Ir(001) on W2C(101) (ζ-Fe2N structure) by ML-r²SCAN+rVV10 (remark: this method failed a lab check) → work of separation 5.20 J/m²
crystalline HfTi on amorphous Al2O3 by ML-DFT (r2SCAN) (remark: a learned potential made the glass) → unrelaxed work of separation 4.25 J/m²
Ag alloyed with Pb (T = 750 K) by ML-DFT (r2SCAN) → free energy of segregation to grain boundaries -0.28 eV
interface of Ba0.5Sr0.5TiO3 with NaSbO3 on LaScO3(001) by an ML model of a dielectric-dependent hybrid + spin-orbit coupling (remark: this method failed a lab check) → electron barrier from the first layer into the second -1.30 eV
K2CuMnS4 in Fddd by ML-vdW-DF-cx → formation energy -0.80 eV per atom
Ca(001) on Ta-ended TaN(10−11) (tungsten carbide structure) by ML-r²SCAN+rVV10 (remark: this method failed a lab check) → work of separation 2.11 J/m²
interface of BaTiO3 with Sr0.5Ca0.5ZrO3 on SmScO3(001) by an ML model of a dielectric-dependent hybrid + spin-orbit coupling (remark: this method failed a lab check) → hole barrier from the first layer into the second 0.89 eV
interface of La0.5Bi0.5Al0.25Sc0.75O3 with PbTi0.75Ge0.25O3 on Ca0.5Pb0.5TiO3(001) by an ML model of a dielectric-dependent hybrid + spin-orbit coupling (remark: this method failed a lab check) → electron barrier from the first layer into the second -0.99 eV
Mg8Ga2Al(010) in Immm by ML-DFT (r2SCAN) → work function 3.68 eV
Mg13In2RaS16(021) in Pmm2 by ML-DFT (r2SCAN) → surface energy 0.56 J/m²
B2CuO4 in P4/ncc, (001) surface by ML-DFT (r2SCAN) → ionization energy 7.03 eV
interface of In0.5Ga0.5As0.9375Sb0.0625 with In0.4375Al0.375Ga0.1875As on InP(001) by ML-HSE06 + spin-orbit coupling (remark: this method failed a lab check) → electron barrier from the first layer into the second 0.38 eV